| Compound | Space group | System | Theory | E_mig [eV] |
|---|---|---|---|---|
| La₂MgGe₂S₈ | Amm2, #38 | interstitial S (Sᵢ) diffusion, ion charge: 1, path: the easiest | ML-r2SCAN on a learned potential's paths | 0.66 |